Rough figures, taken from calculations and perturbed at random

Q: What does approximate HSE06 give for a complex of substitutional Hf on the Zr sublattice and Si on the Zr site in monoclinic ZrO2 (P21/c)?
A: The E_C − ε(+1/0) is 4.73 eV.

Q: What does approximate HSE06 give for Ti on Al's site next to Zr on Al's site in wurtzite AlN?
A: The binding energy with pair and constituents neutral is 1.03 eV.

Q: What does approximate HSE06 give for a complex of Mg replacing a Hf atom and substitutional Nb on the Hf sublattice in monoclinic HfO2?
A: The binding energy (attraction positive) for Mg_Hf(-2) + Nb_Hf(+1) → Mg_Hf–Nb_Hf(-1) is 0.84 eV.

Task: estimate the approximate HSE06 result for a single N atom replacing O adjacent to Sr on the La sublattice in hexagonal La2O3 (remark: the host may rearrange around N_O–Sr_La(+4); N_O–Sr_La(+4) may not be converged; the host may rearrange around N_O(+5); N_O(+5) may not be converged).
Answer: stabilization energy of the pair in N_O(+5) + Sr_La(-1) → N_O–Sr_La(+4) 0.98 eV

Q: What does approximate HSE06 give for the nearest-neighbour configuration of a single O interstitial and As substituting for Si in quartz (SiO2) (P3221)?
A: The thermodynamic charge transition level (0/-1) from the valence band is 2.55 eV.

Q: What does approximate HSE06 give for substitutional C on the N sublattice in BN (F-43m)?
A: The E(0/-1) − E_VBM is 0.54 eV.

Task: estimate the approximate HSE06 result for F on N's site next to Sc on Ga's site in wurtzite GaN.
Answer: neutral-state association energy 0.58 eV

Task: estimate the approximate HSE06 result for Ta(i) in the +2 charge state in Y3Al5O12 (garnet, unpaired electrons: 1) (remark: By the program's test, r2SCAN's top is a crossing of two electronic states, and not a smooth saddle).
Answer: diffusion barrier (in all three dimensions) 2.09 eV

Task: estimate the approximate HSE06 result for the B-on-Si substitution immediately neighbouring Au substituting for Si in diamond cubic Si (Fd-3m).
Answer: binding energy associated with Au_Si(0) + B_Si(-1) → Au_Si–B_Si(-1) -0.2 eV

Q: What does approximate r2SCAN give for Hf interstitial carrying total charge +1 in SiGe (F-43m) (ordered zinc-blende, unpaired electrons: 3) (remark: If the spin changes on the way, to 1 unpaired electrons, the barrier in r2SCAN could be as low as 1.88 eV; If the spin changes on the way, to 1 unpaired electrons, the barrier in HSE06 could be as low as 1.95 eV)?
A: The migration enthalpy (in all three dimensions) is 2.5 eV.

Q: What does approximate HSE06 give for the O_C substitutional defect next to a vacancy on the C sublattice in 4H-SiC (P63mc)?
A: The 0/-1 charge-state transition energy above the VBM is 2.75 eV.

Task: estimate the approximate HSE06 result for a complex of a single H interstitial and a vacant In site at nearest-neighbour separation in InGaZnO4 (P2/m) (an ordered alloy) (remark: v_In–H_i(+2) can rearrange into a lower defect; the host may rearrange around v_In–H_i(+2); the host may rearrange around v_In–H_i(+1)).
Answer: (+2/+1) level measured from the valence band maximum -0.08 eV

Q: What does approximate HSE06 give for the first-neighbour pair formed by Ti substituting for Hf and substitutional Y on the Zr site in Hf0.5Zr0.5O2 in hafnia's polar orthorhombic form, with Hf and Zr in alternate (001) planes?
A: The binding energy (positive if they attract) (Ti_Hf(-1) + Y_Zr(-1) → Ti_Hf–Y_Zr(-2)) is -0.19 eV.

Q: What does approximate HSE06 give for Ge on Y's site next to interstitial O in bixbyite Y2O3 (remark: some electrons of Ge_Y(-3) may be the host's own)?
A: The binding energy (positive if they attract) (Fermi level at the conduction band's bottom) is -1.32 eV.

Q: What does approximate r2SCAN give for As_int carrying total charge +3 in GeO2 (P3121) (α-quartz)?
A: The energy barrier for diffusion (excluding formation) (along [0 1 0]) is 0.07 eV.

Q: What does approximate HSE06 give for the W_Mo-V_Mo complex in 2H-MoS2 (P63/mmc)?
A: The binding energy (positive if they attract) (W_Mo(0) + v_Mo(-2) → W_Mo–v_Mo(-2)) is 0.35 eV.

Task: estimate the approximate r2SCAN result for interstitially diffusing Ge, q = +2 in ZnSe (zinc-blende).
Answer: migration barrier (in all three dimensions) 0.85 eV

Task: estimate the approximate HSE06 result for Sn(i) in the +2 charge state in LiTaO3 (rhombohedral).
Answer: diffusion barrier (in all three dimensions) 4.1 eV

Task: estimate the approximate r2SCAN result for Al_i with charge +3 in SnO2 (P42/mnm) (rutile).
Answer: kinetic barrier to long-range diffusion (along [0 0 1]) 0.4 eV

Q: What does approximate HSE06 give for the F_O-V_O complex in bixbyite In2O3?
A: The binding energy (positive if they attract) (F_O(+1) + v_O(+1) + e⁻ → F_O–v_O(+1)) is 0.04 eV.

Q: What does approximate HSE06 give for O substituting for N directly beside the N vacancy in sinoite (Si2N2O) (remark: v_N can rearrange into a lower defect)?
A: The binding energy (positive if they attract) (O_N(+1) + v_N(+1) → O_N–v_N(+2)) is -0.55 eV.

Q: What does approximate HSE06 give for Si on Al's site next to Si on Al's site in θ-Al2O3 (C2/m)?
A: The charge-neutral pair binding energy is 1.76 eV.